Na3Ba2PaSe6 (space group C2/m, no. 12) was studied in ML-DD-r2SCANH with spin-orbit coupling, where its predicted band gap equals 3.30 eV.
Within ML-HSE06 hybrid DFT, K12BaY13BiS25 (space group P1, no. 1) is found to have a predicted band gap of 2.03 eV.
Within ML-HSE06 hybrid DFT, Sr2Si (space group Fm-3m, no. 225) is found to have a predicted band gap of 0.79 eV.
Within ML-HSE06 hybrid DFT, Ca4SnO2 (space group Pnma, no. 62) is found to have a predicted band gap of 0.55 eV.
ScTeOF7 (space group Cm, no. 8) was studied in ML-HSE06 hybrid DFT, where its predicted band gap equals 5.58 eV.
Within ML-DD-r2SCANH with spin-orbit coupling, BaTeSe2 (space group C2/m, no. 12) is found to have a predicted band gap of 1.32 eV.
Within ML-HSE06 hybrid DFT, CuCd8In15Ge8As32 (space group P1, no. 1) is found to have a predicted band gap of 0.00 eV.
Be4P2S (space group P4_2/nmc, no. 137) was studied in ML-HSE06 hybrid DFT, where its predicted band gap equals 1.61 eV.
LiYMgWN4 (space group Cc, no. 9) was studied in ML-HSE06 hybrid DFT, where its predicted band gap equals 3.80 eV.
Ag2BeGeTe4 (space group I-4, no. 82) was studied in ML-DD-r2SCANH with spin-orbit coupling, where its predicted band gap equals 0.93 eV.
AlSc2IO8 (space group R3, no. 146) was studied in ML-HSE06 hybrid DFT, where its predicted band gap equals 4.21 eV.
HgGdO3 (space group R-3, no. 148) was studied in ML-HSE06 hybrid DFT, where its predicted band gap equals 1.26 eV.
Cs4AgPO4 (space group P2_1/c, no. 14) was studied in ML-HSE06 hybrid DFT, where its predicted band gap equals 1.87 eV.
YAlTe3 (space group Ama2, no. 40) was studied in ML-evGW0, where its predicted band gap equals 2.39 eV.
Within ML-HSE06 hybrid DFT, Nb4Tl8H20C18O15 (space group P4/mmm, no. 123) is found to have a predicted band gap of 2.48 eV.
Na4(TaO4)2·3H2O (space group Fdd2, no. 43) was studied in ML-HSE06 hybrid DFT, where its predicted band gap equals 5.98 eV.
Cs2HgPdCl6 (space group I4/mmm, no. 139) was studied in ML-HSE06 hybrid DFT, where its predicted band gap equals 2.06 eV.
Cd11InSn4Te16 (space group Cm) was studied in ML-HSEsol, where its predicted band gap equals 0.38 eV.
Within ML-HSE06 hybrid DFT, Sr6InCr(BO3)6 (space group R-3, no. 148) is found to have a predicted band gap of 5.36 eV.
Within ML-HSE06 hybrid DFT, LiAgF3 (space group P21/c) is found to have a predicted band gap of 2.51 eV.
Within ML-HSE06 hybrid DFT, BiAgP4O12 (space group P2_1/c, no. 14) is found to have a predicted band gap of 5.39 eV.
Within ML-HSE06 hybrid DFT, K2LiAlH6 (space group P-3m1, no. 164) is found to have a predicted band gap of 3.64 eV.
W2MoTe2S4 (space group P3m1) was studied in ML-HSE06 hybrid DFT, where its predicted band gap equals 0.10 eV.
Within ML-HSE06 hybrid DFT, Pu2SbON (space group P3m1, no. 156) is found to have a predicted band gap of 0.00 eV.
Within ML-HSE06 hybrid DFT, K3Mg2NbO6 (space group C2/m, no. 12) is found to have a predicted band gap of 5.22 eV.
Cu20Cd3Be7O40 (space group P3m1) was studied in ML-HSE06 hybrid DFT, where its predicted band gap equals 1.33 eV.
K6Ti2O7 (space group P2_1/c, no. 14) was studied in ML-HSE06 hybrid DFT, where its predicted band gap equals 5.09 eV.
In2YAsS3 (space group Cm, no. 8) was studied in ML-HSE06 hybrid DFT, where its predicted band gap equals 1.37 eV.
Cs2BaZn3AuF13 (space group R-3m) was studied in ML-HSE06 hybrid DFT, where its predicted band gap equals 2.95 eV.
Sr3Ca8V(PO4)8 (space group P-3, no. 147) was studied in ML-PBE0, where its predicted band gap equals 4.47 eV.
FeBrF6 (space group P2_1, no. 4) was studied in ML-HSE06 hybrid DFT, where its predicted band gap equals 4.13 eV.
CaBi2Al2O7 (space group R32, no. 155) was studied in ML-HSE06 hybrid DFT, where its predicted band gap equals 4.48 eV.